A fitted model's guesses for possibly hypothetical materials (not calculations):

## Y2AgAlSe5 [Cmc21]
ML-r2SCAN+rVV10 results
effective mass of holes: 1.0 m₀

## Fe2O3 [R-3c], Fe migration by the vacancy mechanism, charge: 3, path: the easiest
ML-HSE06 on a learned potential's paths results
migration energy ΔEm: 1.5 eV